ZrAgTlF$_6$ (P312)
functional: ML-HSE06
predicted band gap E$_g$: 5.09 eV

LiUO$_2$(PO$_4$)·4H$_2$O (P4/n)
functional: ML-HSE06
predicted band gap E$_g$: 4.77 eV

AuOCl (P-1)
functional: ML-HSE06
predicted band gap E$_g$: 2.18 eV

Mn$_3$V$_2$Ge (P4/mmm)
functional: ML-HSE06
predicted band gap E$_g$: 0.00 eV

Sc4Co4CuSi8Ni3 (I-4m2)
functional: ML-HSE06
predicted band gap E$_g$: 0.00 eV

BaTi2F10 (C2/m)
functional: ML-PBE0
predicted band gap E$_g$: 7.18 eV

C$_8$H$_{12}$I$_2$N$_4$S$_2$ (P$\bar{1}$)
functional: ML-HSE06
predicted band gap E$_g$: 3.39 eV

Cs3W2N5 (P-3m1)
functional: ML-HSE06
predicted band gap E$_g$: 2.76 eV